Machine-learning estimates, not calculations

At the ML-r²SCAN+rVV10 level, a film of indium(101) (I4/mmm) on barium hexafluorogermanate (01-12) (R-3m) (remark: this method failed a lab check: work of separation) shows a work of separation of 0.36 J/m². At the ML-r²SCAN+rVV10 level, Rh(111) on Al-ended Ti2AlC(0001) (211 MAX structure) (remark: this method has passed no lab check, and failed one on pairs that react) shows a work of separation of 5.03 J/m².